# A fitted model's guesses for materials that may not exist (not first-principles results)

When LaWO4Br in Ama2 is calculated with ML-r2SCAN shifted to the HSE06 gap, the long-wavelength refractive index is 2.01.
When ZrMo2 on GaAs(001) is calculated with ML-r2SCAN with HSE06 band edges (remark: this method failed a lab check), the hole injection barrier is 0.75 eV.
We ran ML-r²SCAN on TiTaCAs in P63mc and found that its K/G is 1.46.
When Eu on the Sr site (EuSr) in Cu2O14Sr9Zn4 in C2/m (in the growth regime where the defect forms most readily) is calculated with ML-r2SCAN with HSE06 band edges (remark: further charges may be stable), the formation energy (charge -1, Fermi level at VBM) is 4.56 eV.